Surrogate-model predictions

estimated HSE06 gives Ba at a Zr site beside Al substituting for Si in zircon, ZrSiO4 a binding energy (positive if they attract) (Al_Si(0) + Ba_Zr(0) → Al_Si–Ba_Zr(0)) of 0.55 eV.